Properties predicted by machine learning for materials that may not exist (not calculations):

We ran ML-r²SCAN on monoclinic MgCa2P2N4 (C2/c, No. 15) and found that its gap slope with pressure is -13 meV/GPa.
We ran ML-r²SCAN on Na4Be3(PO4)3Cl (P-43n) and found that its gap slope with pressure is 86 meV/GPa.
We ran ML-r2SCAN+rVV10 on rhombohedral ZnK4Cl6 (R-3c, No. 167) and found that its gap slope with pressure is 106 meV/GPa.
When triclinic Ag2BaGeTeSe3 (P1, No. 1) is calculated with ML-r2SCAN+rVV10, the gap slope with pressure is -82 meV/GPa.